Properties predicted by machine learning (not first-principles results)

MgTe(10-10)/ScAlN2(100) [wurtzite (11-20)] heterointerface | ML-r2SCAN+rVV10 with HSE06 band edges | valence offset (film less substrate) 0.6 eV
K2PtCl4(100)/cubic CdS(111)A heterointerface | ML-r2SCAN+rVV10 with HSE06 band edges | valence offset (film less substrate) -0.6 eV
GaP(110)/ZrSiO4(100) heterointerface | ML-r2SCAN+rVV10 with HSE06 band edges | valence offset (film less substrate) 3.7 eV
SrTiO3(100)/BaSnO3(100) heterointerface | ML-r2SCAN+rVV10 with HSE06 band edges | valence offset (film less substrate) 0.4 eV
ZnSe(111)B/cubic CdSe(110) heterointerface | ML-r2SCAN+rVV10 with HSE06 band edges | valence offset (film less substrate) 0.1 eV
Mg2GeO4(111)/Bi2MgO6(101) heterointerface | ML-r2SCAN+rVV10 with HSE06 band edges | valence offset (film less substrate) -0.5 eV
InGaO3(0001)/TiO2(110) (P42/mnm) heterointerface, fit 3 | ML-r2SCAN+rVV10 with HSE06 band edges | valence offset (film less substrate) -0.6 eV
P-3m1 HfSe2(0001) on I41/amd TiO2(101) | ML-r2SCAN+rVV10 with HSE06 band edges | valence offset (film less substrate) 2.6 eV
BaZnF4(010)/MgSb2O6(100) heterointerface | ML-r2SCAN+rVV10 with HSE06 band edges | valence offset (film less substrate) -0.7 eV
Fm-3m BaF2(111) on P42/mnm MnF2(100) | ML-r2SCAN+rVV10 with HSE06 band edges | valence offset (film less substrate) -3.0 eV
KMgF3(100)/NbBO4(100) heterointerface | ML-r2SCAN+rVV10 with HSE06 band edges | valence offset (film less substrate) -1.7 eV
I41/amd HfSiO4(110) on R-3m MgB9N(10-11) | ML-r2SCAN+rVV10 with HSE06 band edges | valence offset (film less substrate) -3.8 eV
BAs(111)B/RbLuS2(0001) heterointerface | ML-r2SCAN+rVV10 with HSE06 band edges | valence offset (film less substrate) 0.1 eV
KZnF3(100)/AlSb(110) heterointerface | ML-r2SCAN+rVV10 with HSE06 band edges | valence offset (film less substrate) -4.2 eV
tetragonal PbTiO3(210)/SrI2(110) (Fm-3m) heterointerface | ML-r2SCAN+rVV10 with HSE06 band edges | valence offset (film less substrate) -0.4 eV
Ba3SiO5(110)/BaZrO3(100) heterointerface | ML-r2SCAN+rVV10 with HSE06 band edges | valence offset (film less substrate) 0.6 eV
Sr2ZnN2(001)/BaZnF4(010) heterointerface | ML-r2SCAN+rVV10 with HSE06 band edges | valence offset (film less substrate) 5.9 eV
BaMg2P2(10-11)/MgO(100) heterointerface | ML-r2SCAN+rVV10 with HSE06 band edges | valence offset (film less substrate) 2.7 eV
F-43m ScPdSb(110) on Pm-3m Sr3BiN(110) | ML-r2SCAN+rVV10 with HSE06 band edges | valence offset (film less substrate) 0.3 eV
SiGe(110)/Ag3PS4(100) heterointerface | ML-r2SCAN+rVV10 with HSE06 band edges | valence offset (film less substrate) 1.3 eV
PtF4(010)/WSe2(0001) heterointerface, fit 2 | ML-r2SCAN+rVV10 with HSE06 band edges | valence offset (film less substrate) -2.2 eV
P63/m AcCl3(10-10) on P-43m Cu3NbSe4(110) | ML-r2SCAN+rVV10 with HSE06 band edges | valence offset (film less substrate) -3.1 eV
MgB9N(0001)/MgAl2Se4(0001) heterointerface | ML-r2SCAN+rVV10 with HSE06 band edges | valence offset (film less substrate) 0.4 eV
tetragonal GeO2(101)/InGaSb2(100) [zincblende (110)] heterointerface | ML-r2SCAN+rVV10 with HSE06 band edges | valence offset (film less substrate) -3.1 eV
GdNbO4(010)/CdTe(110) heterointerface | ML-r2SCAN+rVV10 with HSE06 band edges (remark: 4f levels left out) | valence offset (film less substrate) -2.9 eV
FeP2(010)/PbS(100) heterointerface | ML-r2SCAN+rVV10 with HSE06 band edges | valence offset (film less substrate) -0.9 eV
BaS3(001)/AgCl(110) heterointerface | ML-r2SCAN+rVV10 with HSE06 band edges | valence offset (film less substrate) -0.1 eV
Sr2TiO4(001)/Bi2Te3(0001) heterointerface | ML-r2SCAN+rVV10 with HSE06 band edges | valence offset (film less substrate) 0.0 eV
ZnAl2Te4(100)/RbTmS2(10-11) heterointerface | ML-r2SCAN+rVV10 with HSE06 band edges (remark: 4f levels left out) | valence offset (film less substrate) -0.1 eV
Fm-3m SrS(100) on P4/nmm BiOI(001) | ML-r2SCAN+rVV10 with HSE06 band edges | valence offset (film less substrate) 1.6 eV
CdP2(100)/AlAs(100) heterointerface | ML-r2SCAN+rVV10 with HSE06 band edges | valence offset (film less substrate) -0.1 eV
hexagonal MoS2(0001)/BaAl2O4(0001) heterointerface | ML-r2SCAN+rVV10 with HSE06 band edges | valence offset (film less substrate) 1.0 eV